Estimates, from a fitted model

# ML-estimated microhardness [gigapascals]; ML-estimated linear thermal expansion coefficient [10⁻⁶/K]
HfNbTiTaVN5: 17.4, 7.8
Eu3Cu3Bi4: 1.99, 18
Si3V: 10.7, 10
Ta2CN (P63/mmc, #194): 17.6, 7.1
GaSi3Pd: 8.3, 10
Ti0.7Zr0.3Au2: 2.65, 13
Mo0.91Ni0.09: 6.6, 7.1
S3Au3Sb4: 1.82, 15